Surrogate-model predictions

According to estimated r²SCAN+rVV10, the CuAu(110)/YbSi$_{2}$(10$\bar{1}$1) interface has a W$_{sep}$ of 2.44 J/m². At the estimated r²SCAN+rVV10 level, the InP(100)/PbSe(110) interface shows a W$_{sep}$ of 0.83 J/m². According to estimated r²SCAN+rVV10, the SrMg$_{2}$Bi$_{2}$(0001)/Li$_{2}$Te(111) interface has a W$_{sep}$ of 0.96 J/m². At the estimated r²SCAN+rVV10 level, P6/mmm AlB2(10-12) on I4/m Ga2Te5(100) (remark: this method failed a lab check: work of separation) shows a W$_{sep}$ of 0.69 J/m². According to estimated r²SCAN+rVV10, the Ni$_{3}$Sn$_{4}$(100)/Rh(111) interface has a W$_{sep}$ of 3.27 J/m². At the estimated r²SCAN+rVV10 level, the Ta$_{2}$AlC(0001)/SrSnO$_{3}$(001) interface (remark: this method failed a lab check: work of separation) shows a W$_{sep}$ of 3.81 J/m². According to estimated r²SCAN+rVV10, the AuZn(110)/CuAl(11$\bar{2}$) interface has a W$_{sep}$ of 2.34 J/m². At the estimated r²SCAN+rVV10 level, the LaBO$_{3}$(101)/Ta$_{3}$N$_{5}$(001) interface shows a W$_{sep}$ of 1.38 J/m². According to estimated r²SCAN+rVV10, Y(0001) on a RuB$_{2}$(110) substrate (remark: this method has passed no lab check, and failed one on pairs that react) has a W$_{sep}$ of 3.77 J/m². According to estimated r²SCAN+rVV10, the VRh$_{3}$(111)/NaI(100) interface (remark: this method failed a lab check: work of separation) has a W$_{sep}$ of 0.74 J/m². At the estimated r²SCAN+rVV10 level, the In(110)/ThTe(111) interface shows a W$_{sep}$ of 1.93 J/m². According to estimated r²SCAN+rVV10, the Mo$_{2}$B(001)/CoPt(001) interface has a W$_{sep}$ of 5.68 J/m².